Neither calculated nor measured, every value below is a machine-learned model's estimate of what the named method would find. Some random noise has been added.

Applied to an interface between erbium bismuthide and silicon(111) containing N occupying one Si site (remark: an idealized interface), ML-r2SCAN meta-GGA gives the segregation energy as about -2.35 eV.
Entry for a vacant site bordered by two As and two C in substitutional positions in diamond-cubic Ge (#227): ML-HSE06 hybrid DFT total binding energy (energy released on assembling the neutral cluster from isolated neutral defects) = 3.4 eV.
For a H–Nb defect pair (HTe–NbZn) in zinc telluride (ZnTe), we find the ML-HSE06 hybrid DFT binding energy of the complex (neutral pair from neutral constituents, > 0 is attractive) to be 1.28 eV.
Q: What is the ML-r2SCAN+rVV10 relaxed interfacial work of separation for bismuth(0001) on thorium dioxide (111) (fluorite type) with O at a coverage of 1 ML where the two meet (remark: this method failed a lab check: a work of adhesion's change between two substrates)? A: about 0.91 J/m².
The ML-r2SCAN+rVV10 prediction for the impurity-modified work of separation of the gold(111)/silicon carbide (110) (zinc blende structure) interface after the addition of 7.5e14 atoms/cm² of Ti (remark: this method failed its lab check) is about 3.68 J/m².
Modelling an extra C atom between lattice sites at the interface that silicon(110) forms with vanadium (remark: an idealized interface) with ML-r2SCAN meta-GGA, one finds that the energy of segregation (dopant at the optimal interface site minus dopant in the semiconductor) is about -1.9 eV.
The value we adopt for the ML-HSE06 hybrid DFT binding energy for neutral pair from neutral constituents (> 0 is attractive) of the Cr–In complex (Crᵢ–In_Si) in diamond cubic Si (Fd3̄m, #227) is about 1.6 eV.
In this work, the interfacial work of separation for an overlayer of CuPd(110) on lead fluoride (111) (fluorite type) with an amount of Cl equivalent to 0.80 ML at the buried interface (remark: not checked against measurements) at the ML-r2SCAN meta-GGA level is 0.2 J/m².
The ML-r2SCAN meta-GGA value of the interfacial work of separation for the ruthenium(0001)/iridium monosilicide (011) (MnP type) boundary decorated with N at 7.7 atoms per nm² (remark: not checked against measurements) is about 1.54 J/m².
Within ML-HSE06 hybrid DFT, the pair binding energy (positive = bound) for neutral pair from neutral constituents for Al on Si's site next to S on Si's site in zinc-blende SiGe (F-43m, an ordered alloy) comes to 1.4 eV.
The relaxed interfacial work of separation obtained with ML-r2SCAN+rVV10 for titanium(0001) on calcium fluoride (111) (fluorite type) with 6.7e14 B atoms per square centimetre between them (remark: this method failed a lab check: a work of adhesion's change between two substrates) is 1.0 J/m².
Property: binding energy (positive if they attract) (between neutral defects); system: Ge at the Zr position complexed with Hf at the Zr position in baddeleyite (ZrO2); ML-HSE06 hybrid DFT value: 0.29 eV.
Within ML-HSE06 hybrid DFT, the complex binding energy for neutral pair from neutral constituents (positive if bound) for Mg on Si's site next to interstitial Hf in zinc-blende SiGe (F-43m, an ordered alloy) comes to 2.24 eV.
Entry for Zr-terminated calcium zirconate (010) (orthorhombic perovskite type) covered first with 6.2 B atoms per square nanometre and then with niobium(110) (remark: this method failed a lab check: a work of adhesion's change between two substrates): ML-r2SCAN+rVV10 relaxed work of separation = about 1.87 J/m².
As for the Hf0.6Mg0.4O1.6/silicon(001) interface with interstitial W (remark: an idealized interface; a learned potential made the glass), the interface segregation energy with ML-r2SCAN meta-GGA comes out at 0.1 eV.
In ML-r2SCAN meta-GGA, the interfacial work of separation (both surfaces relaxed, impurity retained by the one that binds it more strongly) associated with iron(110) deposited over P impurities at 1.1e15 cm⁻² on zinc fluoride (110) (rutile type) (remark: not checked against measurements) is 0.0 J/m².
In this work, the pairing energy (isolated defects minus complex) for neutral defects for Ba on Ge's site next to Br on Si's site in zinc-blende SiGe (F-43m, an ordered alloy) at the ML-HSE06 hybrid DFT level is 3.2 eV.
